Estimated by a model fitted to DFT

monoclinic HfO2, O atom at an interstitial site beside Te at an O site by ML-predicted HSE06 -> pair binding energy at total charge +6 3 eV
hafnon, HfSiO4, nearest-neighbour configuration of In at a site normally held by Si and Ga occupying one Hf site by estimated HSE06 (remark: shallow levels aren't counted) -> (-2/-4) level measured from the valence band maximum 6.92 eV